Task: estimate the ML-r²SCAN result for NaInP2O7 [P21/c] (at 300 K).
Answer: isotopically pure lattice thermal conductivity 1.43 W m-1 K-1